Approximate values from a learned model (not first-principles results).

Cu₃NiReTi₃ in P4mm, no. 99 by ML-r2SCAN -> E_form -0.2 eV atom⁻¹
(110) Li₃Ni surface in Cmmm, no. 65 by ML-r2SCAN -> surface energy γ 0.6 J/m²
(132) zinc tantalate surface in Imm2, no. 44 by ML-r2SCAN -> valence band maximum below the vacuum level 7.4 eV
Zr₄Ho₁₀O₂₃ in C2/m, no. 12 by ML-r2SCAN0 -> ε_inf 3.6
Au₂PtAl₄Sc in Cmcm, no. 63 by ML-r2SCAN+rVV10 -> E_form -0.8 eV atom⁻¹
ErGa3 on AlGaAs2(001) by ML-r2SCAN -> interfacial energy 0.1 J/m²
β-In₀.₂₅Al₀.₇₅GaO₃/β-AlGa₀.₇₅Lu₀.₂₅O₃ interface, coherently strained to (010)-oriented β-Al₀.₂₅In₀.₂₅Ga₁.₅O₃ by an ML model of a dielectric-dependent hybrid + spin-orbit coupling (remark: this method failed a lab check) -> Ev(β-Al₀.₇₅In₀.₂₅GaO₃) - Ev(β-AlLu₀.₂₅Ga₀.₇₅O₃) 0.0 eV
single-layer α-In₂Se₃ (tetrahedral In down) supported on Au(111) by ML-r2SCAN+rVV10 with HSE06 band edges (remark: this method failed a lab check) -> n-type Schottky barrier 0.6 eV